Estimates from a network trained on simulations

crystal; functional; remark; electron barrier [eV]
orthorhombic NiSi(111)/tetragonal Cu₂S(101) interface; ML-r2SCAN+rVV10 with HSE06 band edges; this method failed a lab check; 0.68
TiSi₂(021) [Cmcm]/rhombohedral KNdS₂(10-14) interface; ML-r2SCAN+rVV10 with HSE06 band edges; "this method failed a lab check; 4f levels left out"; 0.91
hexagonal AuSn(10-10)/rhombohedral In₅Cl₉(10-11) interface; ML-r2SCAN+rVV10 with HSE06 band edges; this method failed a lab check; 0.96
cubic TiC(100)/hexagonal GaS(0001) interface; ML-r2SCAN+rVV10 with HSE06 band edges; this method failed a lab check; 0.55